Estimates, from a fitted model

The ML-estimated formation enthalpy of KNdO2 is of order -2.93 eV per atom.
In Li4MnN2 the ML-estimated formation enthalpy is -0.48 eV/atom at room temperature.
The ML-estimated E_g of Rb2H2TeCl4O2, for what it's worth, is 4.0 eV.
The ML-estimated energy of formation of BaMg3 is close to -0.05 eV atom⁻¹.